Source of all values: a machine-learned model estimating the named method's output, not calculations or measurements. Some random noise has been added.

The binding energy of the complex (positive = bound) for neutral defects for an O<sub>i</sub>-Co<sub>i</sub> pair in fluorite CeO<sub>2</sub>, according to surrogate HSE06, is 1.0 eV.
Q: What is the surrogate HSE06 binding energy (positive if they attract) (between neutral defects) for Pd on the Ge site next to a Cu interstitial defect in zinc-blende SiGe (an ordered alloy)? A: 1.5 eV.
Surrogate HSE06 predicts the attachment energy (one extra neutral interstitial joining a neutral cluster, positive if bound) for the vacancy-centred As3V cluster in diamond-cubic Ge (Fd-3m) with an interstitial Na atom attached to be 1.5 eV.
Surrogate HSE06 association energy (neutral defects, > 0 is attractive) for Ru on the Ge site next to a Cr interstitial defect in zinc-blende Si0.5Ge0.5 (F-43m, ordered arrangement of the alloy atoms): 2.00 eV.
Density functional theory with surrogate HSE06 puts the complex binding energy (positive if bound) for neutral defects for a Fe–Y defect pair (Fe_i–Y_Ga) in 3C-gallium phosphide at 0.3 eV.
The entry for the MgGaV complex in Si-I records the surrogate HSE06 overall cluster binding energy (all species neutral, positive when more stable than the fully separated parts) as 3.5 eV.
